1. Cs₂AgZrTeF₅ (P2/m, No. 10): ML-r²SCAN shear modulus G 10 GPa
2. Sr3Ir4Zn4 (Immm): ML-r²SCAN shear modulus G 32 GPa
3. Y₃CrAg₂IrRh₃ (Ama2, No. 40): ML-r²SCAN shear modulus G 45 GPa
4. Mg2WN3 (C2/c): ML-r²SCAN shear modulus G 111 GPa
5. Mn₂Pd₅V (Pbam, No. 55): ML-r²SCAN shear modulus G 65 GPa
6. Hf₄ScAl₂Zn₂Cu₆Ni (P3m1, No. 156): ML-PBEsol shear modulus G 65 GPa
7. Y₃Sn₂Pb₃ (Im-3m, No. 229): ML-r²SCAN+rVV10 shear modulus G 17 GPa
8. VOBrCl (C2): ML-r²SCAN+U shear modulus G 14 GPa
9. NbNi₂Zn (Fm-3m, No. 225): ML-r²SCAN shear modulus G 47 GPa
10. Sr5Zr2N6 (P-1): ML-r²SCAN shear modulus G 34 GPa
11. Sc₆Hf₂₁C₂₆ (Fm-3m, No. 225): ML-r²SCAN shear modulus G 168 GPa
12. ZrNi₄SnSe₄S₄ (P2, No. 3): ML-r²SCAN+U shear modulus G 29 GPa